Rough figures, taken from calculations and perturbed at random

Formula; Space group; Case; Functional; Result
monoclinic HfO2; P21/c; Ca on Hf's site next to interstitial Li; approximate HSE06; Eb for (Ca_Hf-Li_i) (q = -1) formed from Ca_Hf (q = -2) + Li_i (q = +1) (energy released on pairing) 1.14 eV
wurtzite GaN; -; B_Ga–F_N pair; approximate HSE06; (0/+2) thermodynamic transition level above the valence band edge 2.87 eV